Estimated by a model fitted to DFT

Compound  Theory  Work of separation W$_{sep}$ [J m⁻²]
Mo$_{3}$B$_{2}$(201) deposited on CoPt(001)  ML-r2SCAN+rVV10  4.84
VB(010) deposited on Nb$_{6}$C$_{5}$(11-1)  ML-r2SCAN+rVV10  4.62